Surrogate-model predictions

| crystal | functional | work of separation [J/m²] |
|---|---|---|
| film of NiSb2(101) on TaMoN(001) | estimated r2SCAN+rVV10 | 1.42 |